# Estimates from a network trained on simulations for possibly hypothetical materials (not simulated directly)

At the ML model of a dielectric-dependent hybrid with spin–orbit coupling level, the junction between Na0.5K0.5NbO3 and YLuO3, coherently strained to (001)-oriented YScO3 (remark: this method failed a lab check) shows a hole barrier from the first layer into the second of -0.37 eV.
At the ML model of a dielectric-dependent hybrid with spin–orbit coupling level, the junction between Pb0.5Sr0.5HfO3 and Sr0.5Ba0.5ZrO3, coherently strained to (001)-oriented SrZrO3 (remark: this method failed a lab check) shows a hole barrier from the first layer into the second of 1.14 eV.